Estimated by a model fitted to DFT

4H-SiC, Mg_Si-S_C pair / ML-estimated HSE06 / energy gain upon Mg_Si(-2) + S_C(+2) → Mg_Si–S_C(0) 2.67 eV
α-Al2O3, V_Al vacancy next to an extra, interstitial Fe atom / ML-HSE06 / fixed-charge binding energy for v_Al(-3) + Fe_i(+1) → v_Al–Fe_i(-2) 2.53 eV
wurtzite AlN, nearest-neighbor pair of a P atom occupying a N site and B at an Al site / ML-HSE06 / neutral complex dissociation energy 1.08 eV